Estimates for ideal, clean interfaces

hexagonal YCu5(10-10) covered by tetragonal Mo5Si3(100); ML-r2SCAN+rVV10; interface separation energy: 3.26 J/m^2
tetragonal NbGa3(001) covered by cubic LaPb3(100); ML-r2SCAN+rVV10; interface separation energy: 1.84 J/m^2
cubic Mo(100) covered by orthorhombic ZrSi(111); ML-r2SCAN+rVV10; interface separation energy: 4.05 J/m^2
interface between Ba(110) and graphite-type C(0001); ML-r2SCAN+rVV10 (remark: this method failed its lab check); work of interfacial separation per unit area: 0.65 J/m^2
rhombohedral MgTiO3(01-12) covered by trigonal Ta2N(10-10); ML-r2SCAN+rVV10 (remark: this method failed a lab check: work of separation); interface separation energy: 2.98 J/m^2
Fm-3m Co2FeSi(110) on I-42d AgGaS2(101); ML-r2SCAN+rVV10 (remark: this method failed a lab check: work of separation); interface separation energy: 1.71 J/m^2
C2/m As2Te3(001) on R-3 BiI3(01-12); ML-r2SCAN+rVV10; interface separation energy: 0.23 J/m^2
rhombohedral SnSb2Te4(0001) covered by hexagonal Li3P(10-10); ML-r2SCAN+rVV10; interface separation energy: 0.39 J/m^2
orthorhombic AlTaO4(010) covered by cubic ErAuSn(110); ML-r2SCAN+rVV10; interface separation energy: 1.47 J/m^2
cubic C(100) covered by orthorhombic Y3TaO7(010); ML-r2SCAN+rVV10; interface separation energy: 2.5 J/m^2
tetragonal Ta4N5(100) covered by cubic Nb(110); ML-r2SCAN+rVV10; interface separation energy: 3.79 J/m^2
monoclinic Pt6Si5(001) covered by cubic PdSb2(110); ML-r2SCAN+rVV10; interface separation energy: 2.38 J/m^2